Estimates from a network trained on simulations for real and hypothetical materials:

[ML-r2SCAN] amorphous Si14Se47S39 (remark: a learned potential made the glass): static relative permittivity = 5.78
[ML-r2SCAN] a-Zn₀.₄₄Al₀.₃₇Si₀.₁₉O₀.₇₈N₀.₄ (remark: a learned potential made the glass): static relative permittivity = 10.2
[ML-r2SCAN] a-Hf₀.₆₃Y₀.₂₃Al₀.₁₄O₀.₈₁N₀.₆₇ (remark: a learned potential made the glass): static relative permittivity = 21.3
[ML-r2SCAN] amorphous Nb70Pd30 oxide (remark: a learned potential made the glass): static relative permittivity = 23.2
[ML-r2SCAN] amorphous Bi56Zr44 oxide (remark: a learned potential made the glass): static relative permittivity = 25.4
[ML-r2SCAN] amorphous Zn35Sn32In25Ag8 oxide (remark: a learned potential made the glass): static relative permittivity = 15.4
[ML-r2SCAN] a-Si₅₈Ge₂₇Te₁₅ (remark: a learned potential made the glass): static relative permittivity = 17.2
[ML-r2SCAN] amorphous Al₂O₃-doped Ga₂O₃ (20 mol% Al₂O₃) (remark: a learned potential made the glass): static relative permittivity = 10.7
[ML-r2SCAN] a-Ba₀.₅₅Hf₀.₄₂Ga₀.₀₃O₁.₁₃N₀.₂ (remark: a learned potential made the glass): static relative permittivity = 15.6
[ML-r2SCAN] amorphous Ti80S20 oxide (remark: a learned potential made the glass): static relative permittivity = 22.1
[ML-r2SCAN] a-In₀.₆₂Al₀.₃₈O₀.₇₃N₀.₅₁ (remark: a learned potential made the glass): static relative permittivity = 15.6
[ML-r2SCAN] a-GeO₂-Al₂O₃-CaO-ZrO₂ (molar ratio 48:17:19.9:15.2) (remark: a learned potential made the glass): static relative permittivity = 10.3